Within ML-r2SCAN+rVV10 with HSE06 band edges, ThO2(111)/CaBr2(100), fit 3 is found to have an Ev(film) - Ev(substrate) of 0.23 eV.

Within ML-r2SCAN+rVV10 with HSE06 band edges, CsN3(110)/SnO2(101) is found to have an Ev(film) - Ev(substrate) of 2.13 eV.

Within ML-r2SCAN+rVV10 with HSE06 band edges, cubic C(110)/TaON(100) is found to have an Ev(film) - Ev(substrate) of 1.15 eV.

Within ML-r2SCAN+rVV10 with HSE06 band edges, BaH2(011)/AlP(100) is found to have an Ev(film) - Ev(substrate) of -0.98 eV.

Within ML-r2SCAN+rVV10 with HSE06 band edges, MgWO4(110)/In2O3(110) is found to have an Ev(film) - Ev(substrate) of -0.49 eV.

Within ML-r2SCAN+rVV10 with HSE06 band edges, SnF4(001)/SiGe(110) is found to have an Ev(film) - Ev(substrate) of -5.19 eV.

Within ML-r2SCAN+rVV10 with HSE06 band edges, SrF2(110)/MnPS3(001) is found to have an Ev(film) - Ev(substrate) of -1.94 eV.

NaI(100)/Cu2O(110) was studied in ML-r2SCAN+rVV10 with HSE06 band edges, where its Ev(film) - Ev(substrate) equals -1.60 eV.

Within ML-r2SCAN+rVV10 with HSE06 band edges, F-43m VFeSb(110) on C2/c SnNb2O6(001) is found to have an Ev(film) - Ev(substrate) of 1.28 eV.

SrGd2O4(001)/Tm2O2S(0001) was studied in ML-r2SCAN+rVV10 with HSE06 band edges (remark: 4f levels left out), where its Ev(film) - Ev(substrate) equals -0.95 eV.

InGaSb2(100) [zincblende (110)]/BaSnO3(100) was studied in ML-r2SCAN+rVV10 with HSE06 band edges, where its Ev(film) - Ev(substrate) equals 2.86 eV.

Within ML-r2SCAN+rVV10 with HSE06 band edges, Tm2O2S(01-11)/LaTaO4(001), fit 2 (remark: 4f levels left out) is found to have an Ev(film) - Ev(substrate) of 1.51 eV.

Within ML-r2SCAN+rVV10 with HSE06 band edges, SrF2(111)/LaSF(001) is found to have an Ev(film) - Ev(substrate) of -3.74 eV.

Within ML-r2SCAN+rVV10 with HSE06 band edges, CsF(100)/SrTiO3(110) is found to have an Ev(film) - Ev(substrate) of -1.69 eV.

Within ML-r2SCAN+rVV10 with HSE06 band edges, WSe2(0001)/HfSe3(001) is found to have an Ev(film) - Ev(substrate) of 0.49 eV.

R3m InGaZnO4(11-20) on C2/c Y2SiO5(11-1) was studied in ML-r2SCAN+rVV10 with HSE06 band edges, where its Ev(film) - Ev(substrate) equals 0.49 eV.

AlInN2(100) [wurtzite (11-20)]/ZnGeAs2(110) was studied in ML-r2SCAN+rVV10 with HSE06 band edges, where its Ev(film) - Ev(substrate) equals -1.41 eV.

Within ML-r2SCAN+rVV10 with HSE06 band edges, I4/mmm Ca4Bi2O(001) on I4/mmm Ba2PbO4(112) is found to have an Ev(film) - Ev(substrate) of 2.89 eV.

Within ML-r2SCAN+rVV10 with HSE06 band edges, La2Zr2O7(110)/LaYO3(100) is found to have an Ev(film) - Ev(substrate) of 0.01 eV.

PbS(100)/CuGaS2(103), fit 2 was studied in ML-r2SCAN+rVV10 with HSE06 band edges, where its Ev(film) - Ev(substrate) equals 0.47 eV.

Within ML-r2SCAN+rVV10 with HSE06 band edges, P63/mmc LiO(11-20) on P42/mnm TiO2(101), fit 3 is found to have an Ev(film) - Ev(substrate) of -0.37 eV.

Within ML-r2SCAN+rVV10 with HSE06 band edges, As2Se3(010)/hexagonal CdS(11-20) is found to have an Ev(film) - Ev(substrate) of 0.63 eV.

Within ML-r2SCAN+rVV10 with HSE06 band edges, Fm-3m PbTe(100) on Pmc21 AlInN2(110) [wurtzite (10-10)] is found to have an Ev(film) - Ev(substrate) of 1.53 eV.

Sr2Nb2O7(010)/YSF(10-10), fit 2 was studied in ML-r2SCAN+rVV10 with HSE06 band edges, where its Ev(film) - Ev(substrate) equals -1.61 eV.